Machine-learning estimates for possibly hypothetical materials (not calculations):

Au(111) deposited on thortveitite-type Y₂Si₂O₇(111) by ML-r²SCAN+rVV10 with HSE06 band edges -> electron injection barrier 3.40 eV
melt-quenched amorphous Hf0.38In0.24Sn0.22Ga0.16Ox by ML-DFT-r2SCAN (remark: a learned potential made the glass) -> εs 16.1
LaSb₇O₁₉ (space group P-6c2) by ML-r²SCANh -> static dielectric constant ε0 10.6
BaGeF₆(11-20) with a FePt(100) overlayer by ML-r²SCAN+rVV10 with HSE06 band edges (remark: this method failed a lab check) -> electron injection barrier 1.71 eV
amorphous SiO₂/HfO₂ interface modified by an oxide layer of 50 at.% Ag and 50 at.% P on a cation basis by ML-DFT-r2SCAN (remark: a learned potential made the glass; this method failed a lab check; the HfO2 is largely crystalline) -> Vth shift -0.855 V
LaYCu2O4 (space group P-3m1) by ML-DFT-r2SCAN -> predicted bandgap 2.81 eV
Ba₇SrCa₁₆Al₂Au₁₄ (space group P1) by ML-DFT-r2SCAN -> predicted bandgap 0.00 eV
InAlMoO₆ (space group Cc) by ML-DFT-r2SCAN -> E_f -2.33 eV per atom
TiB₂/GaP(001) contact by ML-DFT-r2SCAN -> interfacial energy γ 1.89 J m⁻²
hafnium strontium scandium oxynitride glass (Hf₀.₆₄Sr₀.₂₂Sc₀.₁₄O₀.₈₂N₀.₅₉₄) by ML-r²SCAN+rVV10 (remark: a learned potential made the glass) -> Young's modulus 119 GPa
Si₀.₉₆Mg₀.₀₄Ox glass by ML-r²SCAN with HSE06's shift (remark: a learned potential made the glass; this method failed a lab check) -> predicted band gap energy by the Tauc method 7.66 eV
Rb₁₀SbAsS₈F₄ (space group Imm2) by ML-HSEsol -> E_f -1.54 eV per atom
bromine in rhodium at 900 K by ML-DFT-r2SCAN -> free energy of solute segregation to grain boundaries -1.35 eV
ScNi₃Zn₂ (space group P6/mmm) by ML-DFT-r2SCAN -> E_f -0.34 eV per atom
KTa(PO₄)₂(001) (space group C2/m) by ML-DFT-r2SCAN -> ionisation energy 6.08 eV
Ti3Nb3N (space group Fd-3m) by ML-DFT-r2SCAN -> Drude plasma frequency calculated with r2SCAN 2.10 eV
Ca₂W₂N₅(001) (space group C2/m) by ML-DFT-r2SCAN -> surface energy 0.89 J m⁻²
amorphous Ba68Mg16W16 oxide by ML-r²SCAN+rVV10 (remark: a learned potential made the glass) -> ρ 5.58 g/cm3
tungsten in tantalum at 700 K by ML-DFT-r2SCAN -> free energy of solute segregation to grain boundaries -0.13 eV
K4Nd6Gd2CoIr3S16 (space group Pc), (010) surface, from the bulk band edges by ML-DFT-r2SCAN (remark: 4f levels left out) -> ionisation energy 3.67 eV
YInO₃/LaScO₃ (substrate: SrSnO₃(001)) by an ML model of a dielectric-dependent hybrid with spin–orbit coupling (remark: this method failed a lab check) -> conduction band step from the first layer to the second layer 1.24 eV
SbAsSe₄ (space group C2) by ML-r²SCAN+rVV10 -> me* 0.37 m₀
monolayer WSSe (S side down) on HfTe2 by ML-r²SCAN+rVV10 with HSE06 band edges (remark: this method failed a lab check) -> electron injection barrier 0.84 eV
Th₃O₂S₃ (space group I4/mmm) by ML-r²SCAN+rVV10 -> Drude plasma frequency 2.66 eV